Predictions of a model fitted to DFT (not simulated directly):

[ML-r2SCAN+rVV10] Ba₇Bi₃C₂ in I4/mmm, No. 139: elastic constant (C66) = 17.3 GPa
[ML-DFT-r2SCAN] Al₂BeCLa₂ in P3̄m1, No. 164: elastic constant (C12) = 39 GPa